According to ML-r2SCAN+rVV10, amorphous 69.3ZnO-13.6In2O3-17GeO2 (mol%) (remark: a learned potential made the glass) has a mass density of 5.8 g cm⁻³.
At the ML-r2SCAN with hybrid band edges level, a-Bi0.7Y0.3O1.5/gallium nitride (remark: a learned potential made the glass; this method failed a lab check) shows a ΔEc (Bi0.7Y0.3O1.5 relative to GaN) of 0.4 eV.
According to ML-r2SCAN, from the Fermi surface, Cu2LaZn (P6_3/mmc) has a mean plasma frequency of 4.7 eV.
At the ML-r²SCAN level, Lu2Al4Cr3Ga3As12 (I-42m) shows a compression modulus of 78 GPa.
At the ML-r²SCAN level, Zn18Ga7Cu3Ru (Imm2) shows a bulk resistivity at room temperature of 26 μΩ cm.
According to ML-r2SCAN+rVV10, bilayer W2CuS4 (remark: this method failed a lab check) has a separation work of 0.39 J m-2.
At the ML-r2SCAN+rVV10 with HSE06 band edges level, the H(i) defect in NbOBr3 (P2/c) (remark: further charges may be stable) shows an acceptor ionization energy (0/−1) of 2.7 eV.
At the ML-r²SCAN level, Mg and Ca on each other's sites in Sr4CaMg (P4/mmm) (charge: 0) shows an antisite pair formation energy (nearby sites) of 0.1 eV.
According to ML-r²SCAN, Rb4U5O16Cl2 (P2_1/c) has a predicted band gap of 1.8 eV.
At the ML-r²SCAN level, the (010) surface of Al4O (Cmce) shows a surface energy σ of 0.7 J m-2.
At the ML-r2SCAN+rVV10 level, a (201)-oriented Ag4Se surface (P4/nmm) shows a work function φ of 4.6 eV.
At the ML-r²SCAN level, ScMg4Rh4Ga (R-3m) shows a rigidity modulus of 53 GPa.
At the ML model of a dielectric-dependent hybrid+SOC level, the interface of bismuth scandate with K0.5Ag0.5TaO3 grown on SrZr0.25Sn0.75O3(001) (remark: this method failed a lab check) shows an Ev(BiScO3) - Ev(K0.5Ag0.5TaO3) of 0.5 eV.
According to ML-r²SCAN, trivanadium silicide deposited on boron arsenide (110) has an interfacial energy of 1.1 J m-2.
According to ML-r2SCAN+rVV10 with HSE06 band edges, the YCuO2(11-20)/thorium oxysulfide (001) interface has an Ev(YCuO2) - Ev(ThOS) of 0.6 eV.
According to ML-r2SCAN+rVV10 with HSE06 band edges, the indium(I) iodide (010)/aluminum(111) (Fd-3m) interface has an Ev(InI) - Ev(Al) of 0.1 eV.
At the ML-r2SCAN+rVV10 level, the (201) surface of SnS2 (Pa-3) shows a surface energy σ of 0.3 J m-2.
According to ML-GGA-PBEsol, Ta3Sn (I-4) has a bulk resistivity at room temperature of 245 μΩ cm.
At the ML-r2SCAN+rVV10 with HSE06 band edges level, an aluminum(110)/magnesium bismuthate (101) stack (remark: this method failed a lab check) shows an n-type SBH of -1.0 eV.
At the ML-r²SCAN level, Ir2NiGe4 (P31m) shows a predicted band gap of 0.0 eV.
According to ML-GGA-PBEsol, Li12Zr3Au4 (I-43d) has a compression modulus of 45 GPa.
At the ML-r²SCAN level, a (311)-oriented Ir2CuGa surface (Fm-3m) shows a surface energy σ of 2.2 J m-2.
At the ML-r²SCAN level, LiSc3Te4 (I4/mmm) shows a compression modulus of 56 GPa.
According to ML-r²SCAN, La3Al3Pd10 (Cmmm) has an average linear thermal expansivity at T = 300 K of 12 ppm/°C.